A machine-learned model estimated all of the following values to approximate the stated functional; they are not calculations or measurements. Some random noise has been added.

Note on silicon with the Ta_i defect sitting right next to Te substituting for Si: pair stabilization energy (energy saved by combining two neutral defects into a neutral complex) with estimated HSE06 is about 0.4 eV.
For the Ga_Ge substitutional defect at the interface between NiGe and Ge(001) (remark: an idealized interface), estimated r2SCAN gives the minimum segregation energy (interface minus semiconductor interior, at the most favourable site) as -0.3 eV.
The relaxed separation energy per unit area that estimated r2SCAN+rVV10 assigns to an overlayer of TiN(001) on MgTiO3(10-14) (ilmenite structure) with 3.6 atoms/nm² of F at the buried interface (remark: this method failed a lab check: a work of adhesion's change between two substrates) is 1.3 J/m2.
The estimated HSE06 value of the pairing energy (isolated neutral defects minus neutral pair, positive if bound) for the nearest-neighbour pair of the Pd_i defect and F at a site normally held by O in rutile GeO2 is 0.48 eV.
